Machine-learning estimates, not calculations

Ga(010) on Al2O3(0001) (corundum structure) by ML-r2SCAN+rVV10 (remark: this method failed a lab check: a work of adhesion's change between two substrates) → W_sep 0.92 J/m^2
film of YCo5(11-21) on Te2SO7(010) by ML-r2SCAN+rVV10 (remark: this method failed a lab check: work of separation) → W_sep 0.88 J/m^2
Cu(001) on NbSi2(11−21) (C40 structure) by ML-r2SCAN+rVV10 (remark: this method has passed no lab check, and failed one on pairs that react) → W_sep 3.19 J/m^2
film of LaNi2(100) on Zr3GeO8(001) by ML-r2SCAN+rVV10 (remark: this method failed a lab check: work of separation) → W_sep 2.5 J/m^2
I4/mmm TiH2(112) on P21/c As2Se3(010) by ML-r2SCAN+rVV10 (remark: this method failed a lab check: work of separation) → W_sep 1.14 J/m^2
film of BeO(11-20) on AgI(110) by ML-r2SCAN+rVV10 → W_sep 0.23 J/m^2
film of ThIr5(0001) on TaO2(110) by ML-r2SCAN+rVV10 → W_sep 3.04 J/m^2
film of MgCN2(01-12) on Ba2ZrS4(001) by ML-r2SCAN+rVV10 → W_sep 0.75 J/m^2
Pna21 MgSiN2(010) on Pm-3m K3AuO(100) by ML-r2SCAN+rVV10 → W_sep 0.71 J/m^2
film of LaRh2(100) on HfB2(0001) by ML-r2SCAN+rVV10 → W_sep 4.71 J/m^2
film of KLaS2(10-14) on CaHBr(001) by ML-r2SCAN+rVV10 → W_sep 0.23 J/m^2
film of NbAu2(10-11) on Ta2C(0001) by ML-r2SCAN+rVV10 → W_sep 4.68 J/m^2